Surrogate-model predictions for materials that may not exist:

We ran ML-r2SCAN+rVV10 on Cs2HfSBr4 in P4/mmm and found that its predicted band gap is 2.8 eV.
When orthorhombic Gd2Te3 in Fddd, #70 is calculated with ML-r2SCAN+rVV10, the predicted band gap is 0.9 eV.
When tetragonal LiKS in P4/nmm, #129 is calculated with ML-r2SCAN+rVV10, the predicted band gap is 3.8 eV.
We ran ML-r²SCAN on hexagonal Al12Ni7Y2 in P-6, #174 and found that its predicted band gap is 0.0 eV.
We ran ML-r²SCAN on monoclinic SnAu3Ba6 in P2_1/m, #11 and found that its predicted band gap is 0.0 eV.
When hexagonal W2MgC3 in P6_3/mmc, #194 is calculated with ML-r²SCAN, the predicted band gap is 0.0 eV.
When Pd2TiO6 in P2/m is calculated with ML-r2SCANh, the predicted band gap is 1.3 eV.
When cubic TiRh15Ga8O32 in Pn-3m, #224 is calculated with ML-r2SCAN+U, the predicted band gap is 0.0 eV.